Predictions of a model fitted to DFT for known or invented materials (not calculations).

Calculations on NiFr2O2 (space group I4/mmm, no. 139) with ML-r2SCAN+U (remark: without LO-TO splitting) yield a maximum zone-center phonon frequency (no LO-TO splitting) of 802 1/cm.